Estimated by a model fitted to DFT

{"formula": "α-quartz GeO₂", "sg": "P3₁21", "case": "migration of the sulfur interstitial, 2- charge state", "xc": "surrogate r²SCAN", "migration barrier [eV]": 0.53}
{"formula": "beta-Ga₂O₃", "case": "gallium vacancy defect next to a gallium-on-oxygen antisite defect", "xc": "ML-estimated HSE06", "E_bind (positive = bound) for Ga_O[+3] + Vac_Ga[-2] -> (Ga_O–Vac_Ga)[+1] [eV]": 6.16}
{"formula": "bulk 2H-WS₂", "sg": "P6₃/mmc", "case": "migration of the indium interstitial, 1+ charge state", "xc": "ML-estimated HSE06", "migration barrier [eV]": 1.36}
{"formula": "3C-SiC", "sg": "F4̄3m", "case": "germanium incorporated on the silicon sublattice next to silver incorporated on the silicon sublattice", "xc": "ML-predicted HSE06", "E_bind (positive = bound) for Fermi energy at the valence band edge [eV]": -0.12}
{"formula": "zinc-blende GaAs", "sg": "F4̄3m", "case": "gallium vacancy defect next to selenium incorporated on the arsenic sublattice", "xc": "ML-predicted HSE06", "remark": "shallow levels aren't counted", "(-1/-2) level relative to the valence band maximum [eV]": 0.45}
{"formula": "tetragonal ZrO₂", "sg": "P4₂/nmc", "case": "migration of the lanthanum interstitial, 3+ charge state", "xc": "ML-r²SCAN", "migration barrier [eV]": 2.27}
{"formula": "rutile (TiO₂)", "case": "copper interstitial next to sodium incorporated on the titanium sublattice", "xc": "ML-predicted HSE06", "E_bind (positive = bound) for Na_Ti[-1] + Cuᵢ[+2] -> (Na_Ti–Cuᵢ)[+1] [eV]": 0.45}
{"formula": "HfO2", "sg": "Pca21", "case": "Te migration by the interstitial mechanism, polar orthorhombic, charge +2", "xc": "surrogate r²SCAN", "migration barrier [eV]": 1.59}
{"formula": "rhombohedral YOF", "sg": "R3̄m", "case": "migration of the gold interstitial, 1+ charge state", "xc": "estimated r²SCAN", "migration barrier [eV]": 1.39}
{"formula": "tetragonal SnO", "sg": "P4/nmm", "case": "migration of the cobalt interstitial, 2+ charge state", "xc": "ML-estimated r²SCAN", "migration barrier [eV]": 0.66}
{"formula": "alpha-Al₂O₃", "sg": "R3̄c", "case": "phosphorus incorporated on the oxygen sublattice next to nitrogen incorporated on the oxygen sublattice", "xc": "ML-HSE06", "remark": "shallow levels aren't counted", "(+2/+1) level relative to the valence band maximum [eV]": 2.66}
{"formula": "w-AlN", "case": "nickel interstitial next to carbon incorporated on the aluminum sublattice", "xc": "ML-estimated HSE06", "E_bind (positive = bound) for Fermi energy at the valence band edge [eV]": -0.15}
{"formula": "CuAu-I ordered In₀.₅Ga₀.₅As", "case": "strontium incorporated on the gallium sublattice next to magnesium incorporated on the indium sublattice, an ordered alloy", "xc": "estimated HSE06", "remark": "shallow levels aren't counted", "(0/-1) level relative to the valence band maximum [eV]": 0.19}
{"formula": "Si-I", "case": "fluorine interstitial next to the chromium interstitial", "xc": "ML-estimated HSE06", "E_bind (positive = bound) for neutral defects [eV]": 1.73}
{"formula": "sinoite (Si₂N₂O)", "case": "fluorine interstitial next to an oxygen-on-nitrogen antisite defect", "xc": "ML-estimated HSE06", "E_bind (positive = bound) for O_N[-1] + Fᵢ[-1] -> (O_N–Fᵢ)[-2] [eV]": 1.64}
{"formula": "quartz (SiO₂)", "sg": "P3₂21", "case": "yttrium incorporated on the silicon sublattice next to sodium incorporated on the silicon sublattice", "xc": "surrogate HSE06", "remark": "shallow levels aren't counted", "(-1/-2) level relative to the valence band maximum [eV]": 3.1}
{"formula": "cubic InP", "sg": "F4̄3m", "case": "titanium incorporated on the indium sublattice next to selenium incorporated on the phosphorus sublattice", "xc": "ML-predicted HSE06", "E_bind (positive = bound) for Se_P[+1] + Ti_In[0] -> (Se_P–Ti_In)[+1] [eV]": 0.11}
{"formula": "diamond (C)", "case": "substitutional magnesium impurity next to a substitutional calcium impurity", "xc": "ML-estimated HSE06", "E_bind (positive = bound) for Ca_C[+1] + Mg_C[0] -> (Ca_C–Mg_C)[+1] [eV]": 7.69}
{"formula": "InGaZnO₄", "sg": "P2/m", "case": "silicon incorporated on the indium sublattice next to aluminum incorporated on the gallium sublattice, an ordered alloy", "xc": "ML-predicted HSE06", "E_bind (positive = bound) for Fermi energy at the conduction band edge [eV]": 0.04}
{"formula": "BN", "sg": "F-43m", "case": "Zn on B's site next to a vacancy of N", "xc": "ML-estimated HSE06", "E_bind (positive = bound) for Zn_B[-1] + Vac_N[-1] -> (Zn_B–Vac_N)[-2] [eV]": 2.31}
{"formula": "wurtzite BeO", "sg": "P6₃mc", "case": "lanthanum incorporated on the beryllium sublattice next to arsenic incorporated on the oxygen sublattice", "xc": "surrogate HSE06", "E_bind (positive = bound) for Fermi energy at the conduction band edge [eV]": 0.9}
{"formula": "zircon-type ZrSiO₄", "sg": "I4₁/amd", "case": "oxygen-vacancy-assisted migration of oxygen-site bromine, 3+ charge state", "xc": "ML-predicted r²SCAN", "migration barrier [eV]": 2.79}
{"formula": "zinc-blende AlAs", "case": "lithium interstitial next to the hydrogen interstitial", "xc": "ML-HSE06", "E_bind (positive = bound) for Hᵢ[+1] + Liᵢ[+1] -> (Hᵢ–Liᵢ)[+2] [eV]": -0.26}
{"formula": "bixbyite In₂O₃", "sg": "Ia3̄", "case": "germanium incorporated on the indium sublattice next to arsenic incorporated on the oxygen sublattice", "xc": "ML-HSE06", "remark": "shallow levels aren't counted", "(+6/+4) level relative to the valence band maximum [eV]": 0.78}
{"formula": "wurtzite GaN", "sg": "P6₃mc", "case": "niobium incorporated on the gallium sublattice next to carbon incorporated on the nitrogen sublattice", "xc": "surrogate HSE06", "E_bind (positive = bound) for C_N[-1] + Nb_Ga[+2] -> (C_N–Nb_Ga)[+1] [eV]": 1.5}
{"formula": "zinc-blende GaSb", "sg": "F4̄3m", "case": "migration of the boron interstitial, 1- charge state", "xc": "ML-HSE06", "migration barrier [eV]": 0.79}
{"formula": "hexagonal La₂O₃", "case": "silicon incorporated on the lanthanum sublattice next to phosphorus incorporated on the oxygen sublattice", "xc": "ML-predicted HSE06", "E_bind (positive = bound) for neutral defects [eV]": 3.49}
{"formula": "zinc-blende GaP", "sg": "F4̄3m", "case": "migration of the ruthenium interstitial, neutral charge state", "xc": "surrogate r²SCAN", "migration barrier [eV]": 0.98}
{"formula": "Ge-I", "case": "substitutional chlorine impurity next to a substitutional carbon impurity", "xc": "ML-HSE06", "remark": "shallow levels aren't counted", "(+2/+1) level relative to the valence band maximum [eV]": 0.11}
{"formula": "molybdenite (MoS₂)", "sg": "P6₃/mmc", "case": "oxygen interstitial next to tantalum incorporated on the molybdenum sublattice", "xc": "surrogate HSE06", "E_bind (positive = bound) for neutral defects [eV]": 0.11}